Estimated by a model fitted to DFT

Nb<sub>2</sub>C(100) [Pnma] on LaTe(100) [Fm-3m] by ML-predicted r²SCAN+rVV10 -> ideal work of separation 1.88 J m-2
KF(100) [Fm-3m] on Ba<sub>2</sub>OTe(001) [P4/nmm] by ML-predicted r²SCAN+rVV10 -> ideal work of separation 0.35 J m-2
LaZn<sub>5</sub>(11-21) [P6/mmm] on Sr<sub>2</sub>Ge(100) [Pnma] by ML-predicted r²SCAN+rVV10 (remark: this method failed a lab check: work of separation) -> ideal work of separation 1.29 J m-2
AuSn(10-10) [P6<sub>3</sub>/mmc] on Ac<sub>2</sub>O<sub>3</sub>(0001) [P-3m1] by ML-predicted r²SCAN+rVV10 (remark: this method failed a lab check: work of separation) -> ideal work of separation 0.85 J m-2
Pt<sub>3</sub>Ge(112) [I4/mcm] on ScGe<sub>2</sub>(010) [Cmcm] by ML-predicted r²SCAN+rVV10 -> ideal work of separation 3.35 J m-2
ZnGa<sub>2</sub>Se<sub>4</sub>(100) [I-4] on CdP<sub>2</sub>(110) [Pna2<sub>1</sub>] by ML-predicted r²SCAN+rVV10 -> ideal work of separation 0.27 J m-2
Cr<sub>2</sub>AlC(0001) [P6<sub>3</sub>/mmc] on LiPd(10-10) [P-6m2] by ML-predicted r²SCAN+rVV10 -> ideal work of separation 4.09 J m-2
TaMoN(001) [P4/nmm] on DyH<sub>2</sub>(110) [Fm-3m] by ML-predicted r²SCAN+rVV10 -> ideal work of separation 1.64 J m-2
ZrMo<sub>2</sub>(110) [Fd-3m] on TmTl(110) [Pm-3m] by ML-predicted r²SCAN+rVV10 -> ideal work of separation 3.16 J m-2
P6_3/mmc BaNiO3(10-10)/Fm-3m CeO2(111) interface by ML-predicted r²SCAN+rVV10 -> ideal work of separation 0.48 J m-2
Nb<sub>3</sub>Sn(100) [Pm-3n] on Pt(100) [Fm-3m] by ML-predicted r²SCAN+rVV10 -> ideal work of separation 5.66 J m-2
SrCO<sub>3</sub>(100) [Pnma] on SiO<sub>2</sub>(101) [P4<sub>1</sub>2<sub>1</sub>2] by ML-predicted r²SCAN+rVV10 -> ideal work of separation 2.44 J m-2
ZnCr<sub>2</sub>O<sub>4</sub>(100) [Fd-3m] on SrHfO<sub>3</sub>(010) [Pnma] by ML-predicted r²SCAN+rVV10 -> ideal work of separation 2.18 J m-2
TiAl(110) [P4/mmm] on LaAlO<sub>3</sub>(110) [Pm-3m] by ML-predicted r²SCAN+rVV10 (remark: this method failed a lab check: work of separation) -> ideal work of separation 1.56 J m-2
TaN(10-10) [P-6m2] on CrB(111) [Cmcm] by ML-predicted r²SCAN+rVV10 -> ideal work of separation 2.46 J m-2
W(110) on a CaMoO<sub>4</sub>(112) (scheelite structure) substrate by ML-predicted r²SCAN+rVV10 (remark: this method failed a lab check: a work of adhesion's change between two substrates) -> ideal work of separation 1.31 J m-2
Re(0001) [P6<sub>3</sub>/mmc] on TaIr<sub>3</sub>(100) [Pm-3m] by ML-predicted r²SCAN+rVV10 -> ideal work of separation 5.88 J m-2
CrB(111) [Cmcm] on TaB<sub>2</sub>(0001) [P6/mmm] by ML-predicted r²SCAN+rVV10 -> ideal work of separation 5.28 J m-2
CuPN<sub>2</sub>(101) [I-42d] on MgSe(100) [Fm-3m] by ML-predicted r²SCAN+rVV10 -> ideal work of separation 1.16 J m-2
In(001) [I4/mmm] on HfRu(111) [Pm-3m] by ML-predicted r²SCAN+rVV10 -> ideal work of separation 3.32 J m-2
PdTe(0001) [P6<sub>3</sub>/mmc] on InP(111)B [F-43m] by ML-predicted r²SCAN+rVV10 (remark: this method failed a lab check: work of separation) -> ideal work of separation 1.87 J m-2
Zn(0001) [P6<sub>3</sub>/mmc] on BaSb<sub>2</sub>O<sub>6</sub>(10-12) [P-31m] by ML-predicted r²SCAN+rVV10 (remark: this method failed a lab check: work of separation) -> ideal work of separation 1.25 J m-2
La<sub>2</sub>GeI<sub>2</sub>(0001) [R-3m] on AlSb(111)B [F-43m] by ML-predicted r²SCAN+rVV10 -> ideal work of separation 0.22 J m-2
ZnV<sub>2</sub>O<sub>6</sub>(201) [C2/m] on Ba<sub>2</sub>TiO<sub>4</sub>(001) [P2<sub>1</sub>/c] by ML-predicted r²SCAN+rVV10 -> ideal work of separation 0.78 J m-2